Machine-learning estimates, not calculations

Compound; Method; Remark; W_sep [J/m^2]
Pm-3m BaMoO3(100) on P63/mcm Sc5Ge3(10-10); ML-r2SCAN+rVV10; -; 3
Fm-3m ScB12(100) on R-3m BaTiF6(10-10); ML-r2SCAN+rVV10; this method failed a lab check: work of separation; 0.72
PdSb2(110) deposited on TlCl(110); ML-r2SCAN+rVV10; this method failed a lab check: work of separation; 0.61
Be(0001) on MgF2(100) (rutile structure); ML-r2SCAN+rVV10; this method failed a lab check: a work of adhesion's change between two substrates; 0.26
W2C(010) deposited on Ag3PO4(110); ML-r2SCAN+rVV10; this method failed a lab check: work of separation; 2.63
LaCu2(10-11) deposited on ThRh3(100); ML-r2SCAN+rVV10; -; 3.93
FeB(001) deposited on Ti8C5(0001); ML-r2SCAN+rVV10; -; 4.92
VH2(111) deposited on ZrTe5(010); ML-r2SCAN+rVV10; -; 0.51
Ni3Sn4(001) deposited on CoPt(100); ML-r2SCAN+rVV10; -; 3.36
BaSnF6(01-12) deposited on NaF(100); ML-r2SCAN+rVV10; -; 0.33
MoGe2(101) deposited on TiO2(101) [I41/amd]; ML-r2SCAN+rVV10; this method failed a lab check: work of separation; 0.93
Ir(001) on a ζ-Fe2N-structured Mo2C(110) substrate; ML-r2SCAN+rVV10; this method has passed no lab check, and failed one on pairs that react; 5.4
Mg(0001) deposited on NaI(100); ML-r2SCAN+rVV10; this method failed a lab check: work of separation; 0.21
Pt(100) deposited on Ta2GaC(0001); ML-r2SCAN+rVV10; -; 6.97
ThNi2(10-10) deposited on Nb3Au(111); ML-r2SCAN+rVV10; -; 4.88
PtIn2(110) deposited on TmOI(001); ML-r2SCAN+rVV10; this method failed a lab check: work of separation; 0.51
TiS2(0001) deposited on PbCl2(001); ML-r2SCAN+rVV10; -; 0.29
Pt2Si(101) deposited on CdBr2(0001) [4H polytype]; ML-r2SCAN+rVV10; this method failed a lab check: work of separation; 0.5
Sb2Te(0001) deposited on HfO2(010) [Pbca]; ML-r2SCAN+rVV10; this method failed a lab check: work of separation; 0.5
Cu(111) deposited on LiPb(11-20); ML-r2SCAN+rVV10; -; 1.8
Nb3S4(10-10) deposited on SiC2N4(110); ML-r2SCAN+rVV10; this method failed a lab check: work of separation; 0.94
IrO2(100) deposited on RbCl(100); ML-r2SCAN+rVV10; this method failed a lab check: work of separation; 0.62
Ti5Si4(101) deposited on SiO2(001) [I-42d]; ML-r2SCAN+rVV10; this method failed a lab check: work of separation; 2.4
I4/mmm Ba2ZrO4(001) on Cmc21 BaMgF4(010); ML-r2SCAN+rVV10; -; 0.73
I-42d CdGeAs2(110) on F-43m CdS(110); ML-r2SCAN+rVV10; -; 1.15
Ag3Sn(001) deposited on Li3PO4(100); ML-r2SCAN+rVV10; this method failed a lab check: work of separation; 0.52
Fm-3m VN(100) on Pm-3m SrTl(100); ML-r2SCAN+rVV10; -; 1.36
SiC2N4(100) deposited on YN(100); ML-r2SCAN+rVV10; -; 0.99
Pa-3 CuS2(100) on I41/a BaWO4(001); ML-r2SCAN+rVV10; this method failed a lab check: work of separation; 0.56
Ti2AlC(0001) deposited on La2TiO5(001); ML-r2SCAN+rVV10; this method failed a lab check: work of separation; 2.43
Pnnm NiSb2(010) on P-3m1 ZrTe2(0001); ML-r2SCAN+rVV10; -; 0.37
TaNi2(001) deposited on TaB2(0001); ML-r2SCAN+rVV10; -; 5.33